{"compound": "ordered Ge₀.₁₈₇₅Si₀.₈₁₂₅", "space_group": "P1, No. 1", "system": "substitutional Ir impurity at the Ge site (IrGe)", "method": "ML-r²SCAN, against HSE06's band edges", "distance of the deepest charge transition level from the closer band edge [eV]": 0.449}
{"compound": "SnS (tin(II) sulfide)", "space_group": "P2₁3, No. 198", "system": "H interstitial (Hᵢ)", "method": "ML-r²SCAN+rVV10, against HSE06's band edges", "distance of the deepest charge transition level from the closer band edge [eV]": 0.79}
{"compound": "HfO₄Sr₂", "space_group": "P4₂/ncm, No. 138", "system": "substitutional K impurity at the Sr site (KSr)", "method": "ML-r²SCAN, against HSE06's band edges", "distance of the deepest charge transition level from the closer band edge [eV]": 1.13}
{"compound": "Ca₃ClO₃", "space_group": "R3̄m, No. 166", "system": "O vacancy defect (VO)", "method": "ML-r²SCAN, against HSE06's band edges", "distance of the deepest charge transition level from the closer band edge [eV]": 1.05}
{"compound": "Be2AlO2As", "space_group": "R3m", "system": "O on As's site", "method": "ML-r²SCAN, against HSE06's band edges", "distance of the deepest charge transition level from the closer band edge [eV]": 0.83}
{"compound": "As₄In₂MgSn", "space_group": "I4̄2m, No. 121", "system": "Co interstitial (Coᵢ)", "method": "ML-r²SCAN+rVV10, against HSE06's band edges", "distance of the deepest charge transition level from the closer band edge [eV]": 0.208}
{"compound": "Be₂CN₄Si", "space_group": "Pc, No. 7", "system": "H interstitial (Hᵢ)", "method": "ML-r²SCAN, against HSE06's band edges", "distance of the deepest charge transition level from the closer band edge [eV]": 3.09}
{"compound": "SnSi", "space_group": "F-43m", "system": "interstitial K", "method": "ML-r²SCAN+rVV10, against HSE06's band edges", "distance of the deepest charge transition level from the closer band edge [eV]": 0.154}